# Machine-learning estimates for possibly hypothetical materials (not simulated directly)

| crystal | space group | system | functional | remark | result |
|---|---|---|---|---|---|
| Cu2TiGa | F-43m | - | ML-DFT (r2SCAN) | - | mean linear thermal expansion at 300 K 13.8 ppm/K |
| BaTiO3/La0.5Bi0.5Al0.25Sc0.75O3 heterojunction, (001) orientation, at the in-plane lattice constant of YInO3 | - | - | an ML model of a dielectric-dependent hybrid + spin-orbit coupling | this method failed a lab check | hole barrier from the first layer into the second -0.56 eV |
| CdSe(10-10) covered by HfNi2Ga | - | - | ML-r2SCAN with HSE06 band edges | this method failed a lab check | electron barrier -0.21 eV |
| FeCoSi12 | Amm2, No. 38 | - | ML-DFT (r2SCAN) | - | resistivity at 300 K 39.9 μΩ cm |
| CdSnGeO5 | C2/c, No. 15 | - | ML-r2SCAN, quasi-harmonic to first order | - | mean linear thermal expansion at 300 K by r2SCAN 5.4 10⁻⁶/K |
| MnSb(10-10) on K2UO4(001) | - | - | ML-r2SCAN+rVV10 with HSE06 band edges | this method failed a lab check | electron barrier 2.12 eV |
| RuIrSbTeS2 | P21, No. 4 | V(Sb) defect | ML-r2SCAN with HSE06 band edges | further charges may be stable | transition level above valence band (0/-1) 0.86 eV |
| InGeSb | P31, No. 144 | - | ML-r2SCAN+rVV10 | - | plasma frequency 1.40 eV |
| Ba3LaYS6 | R-3c, No. 167 | - | ML-hybrid DFT (HSE06) | - | electronic permittivity 5.01 |
| Dy4UGe3O10F10 | Cmcm, No. 63 | - | ML-hybrid DFT (HSE06) | 4f levels left out | predicted band gap 3.97 eV |
| ZnMn(BO3)2 | R-3, No. 148 | Cl(O) defect | ML-r2SCAN with HSE06 band edges | further charges may be stable | transition level above valence band (+1/0) 2.77 eV |
| BaCrO4 | I41/a | (001) surface | ML-r2SCAN+U | - | ionization potential 7.07 eV |
| a-Si24.8Zr5.1La4.1O66 | - | - | ML-r2SCAN+rVV10 | a learned potential made the glass | formation energy -3.16 eV/atom |
| β-In0.5Al0.5GaO3/β-Ga1.25Al0.75O3 heterojunction, (010) orientation, at the in-plane lattice constant of β-Al0.25Ga1.75O3 | - | - | an ML model of a dielectric-dependent hybrid + spin-orbit coupling | this method failed a lab check | electron barrier from the first layer into the second 0.94 eV |
| Cd2SeTe(001) covered by Ti2AlN | - | - | ML-DFT (r2SCAN) | - | interface energy -0.91 J/m² |
| Li3TiGa7SiNi(20-1) surface | C2/m, No. 12 | - | an ML model of the study of adsorption in HSE06+D4 (starting from r2SCAN's structures) | - | adsorption energy of S by HSE06+D4 -1.77 eV |
| Ta2InNiSb3S12 | P2, No. 3 | - | ML-r2SCAN and r2SCAN+rVV10 | - | electronic permittivity 9.8 |
| ThPa3NbV4Si3O28 | P1, No. 1 | - | ML-r2SCAN+U | - | shear modulus 30.0 GPa |
| YCuTeS | P21/c, No. 14 | Mg(Y) defect | ML-hybrid DFT (HSE06) | further charges may be stable | transition level above valence band (0/-1) 0.02 eV |
| LaMgPd4 | F-43m, No. 216 | - | ML-DFT (r2SCAN) | - | plasma frequency 3.70 eV |
| AgCd2AlS4(010) surface | Pmn21, No. 31 | from the bulk band edges | ML-hybrid DFT (HSE06) | - | ionization potential 6.71 eV |
| GaSb0.4375As0.5625/MgSe heterojunction, (001) orientation, at the in-plane lattice constant of AlAs0.875Sb0.125 | - | - | ML-HSE06 + spin-orbit coupling | this method failed a lab check | electron barrier from the first layer into the second 0.32 eV |
| Co2Zn3 | C2/c, No. 15 | - | ML-DFT (r2SCAN) | - | formation energy 0.01 eV/atom |
| Ba2SrCa6Ga3 | Pnma | - | ML-DFT (r2SCAN) | - | formation energy -0.28 eV/atom |
| YRh3 | Pm-3m, No. 221 | - | ML-DFT (r2SCAN) | - | resistivity at 300 K 15.8 μΩ cm |
| Ba2Y2S5 | Pmc21, No. 26 | temperature: 300 | ML-DFT (r2SCAN) | - | mean lattice thermal conductivity with one isotope of each element at 300 K by the Boltzmann equation in r2SCAN 1.94 W/(m K) |
| HfAu7As2 | Fm-3m, No. 225 | - | ML-DFT (r2SCAN) | - | shear modulus 16.5 GPa |
| a-GeSbSeS (atomic ratio Ge:Sb:Se:S = 23:29:7:41) | - | - | ML-DFT (r2SCAN) | a learned potential made the glass | static dielectric constant 18.6 |
| Sr13Lu3Ti2Co8O36 | C2/m | - | ML-hybrid DFT (HSE06) | - | predicted band gap 0.19 eV |
| BaYAgTe2Se | C2/m, No. 12 | - | ML-r2SCAN+rVV10 | - | hole mass 0.50 m_e |
| Y2MgAl15Pd | P-6m2, No. 187 | V(Y)⁰ defect, Y-rich regime | ML-DFT (r2SCAN) | - | formation energy 2.53 eV |
| Cs2WO3(SO3) | Pnma, No. 62 | - | ML-hybrid DFT (HSE06) | - | formation energy -1.91 eV/atom |